Predictions of a model fitted to DFT for real and hypothetical materials (not simulated directly)

an ML model of the study of adsorption in HSE06 (starting from r2SCAN's structures) run on Ba₉P₂SN₂ in C2/m, monoclinic, (110) surface plane finished: HSE06 adsorption energy of O = -2.01 eV
ML-RPBE run on MoSb in Pnma, orthorhombic, (101) surface plane finished: ΔE_N (RPBE) = -0.26 eV
ML-DFT (r2SCAN) run on ordered Hf₀.₅Ti₀.₅As₄ in Imm2, orthorhombic, (001) surface plane finished: r²SCAN adsorption energy of F = -0.51 eV
ML-RPBE run on Pd2Cu2Ag3Sn in I-42d, (110) surface finished: ΔE_O (RPBE) = 1.49 eV
an ML model of the study of adsorption in HSE06 (starting from r2SCAN's structures) run on Hf₂CsN₃ in I4/mmm, tetragonal, (001) surface plane finished: HSE06 adsorption energy of Cl = -1.25 eV
ML-RPBE run on TaZr₂C₂N in P3̄m1, trigonal, (123̄2) surface plane finished: ΔE_N (RPBE) = -0.11 eV
an ML model of the study of adsorption in HSE06+D4 (starting from r2SCAN's structures) run on RhTi₅ in Cmmm, orthorhombic, (100) surface plane finished: ΔE_ads of N (HSE06-D4) = -3.73 eV
ML-RPBE run on AlCrMg in P4/nmm, tetragonal, (001) surface plane finished: ΔE_N (RPBE) = -0.82 eV